Output of a DFT surrogate for possibly hypothetical materials (not calculations).

Compound; Symmetry; Method; Remark; Result
Mg3SrCo2O8; P-3m1, No. 164; ML-r²SCAN+U; -; predicted band gap 1.44 eV
YMn4Ga8; I4/mmm, No. 139; ML-r²SCAN; -; predicted band gap 0.00 eV
Pt2CuGe4; R-3m; ML-r²SCAN; -; plasma frequency 5.94 eV
In0.1875Ga0.8125As0.3125Sb0.6875/Al0.25Ga0.75As0.125Sb0.875 heterostructure, strained to GaSb (001); -; ML-HSE06 with spin–orbit coupling; this method failed a lab check; hole barrier from the first layer into the second 0.06 eV